Surrogate-model predictions

| compound | functional | work of separation W_sep [J/m^2] |
|---|---|---|
| rhombohedral LiPb(112̄0)/tetragonal Ir₃Si(101) interface | ML-predicted r²SCAN+rVV10 | 2.53 |